Machine-learning estimates for materials that may not exist (not simulated directly):

ML-r²SCAN run on Hf6Pt7Al16 in Fm-3m finished: K/G = 1.79